ML estimates for possibly hypothetical materials (not simulated directly):

ZnGa2Se4 (space group I-4), Na on Zn's site, in the growth that favours it most / ML-r²SCAN with HSE06 band edges (remark: further charges may be stable) / formation energy with Fermi level in mid gap: 0.69 eV
Rb$_2$SnBrCl$_3$ (space group Imm2, #44) / ML-G0W0 with spin-orbit coupling / estimated band gap: 2.51 eV
CsAgCaCl$_4$ (cesium silver calcium chloride) (space group P2$_1$/m, #11), (010)-oriented surface / ML-r²SCAN+rVV10 / surface energy: 0.26 J/m2
YIn/InGaAs$_2$(001) metal-semiconductor junction / ML-r²SCAN with HSE06 band edges (remark: this method failed a lab check) / electron barrier: -0.39 eV